Surrogate-model predictions

According to surrogate r2SCAN meta-GGA, Vac_N-mediated Ti_N diffusion in WC-type tantalum nitride has a migration barrier of 4.79 eV.
According to ML-HSE06 hybrid DFT, Pt interstitial migration in zircon-type ZrSiO₄ (q=+2) has a migration barrier of 1.1 eV.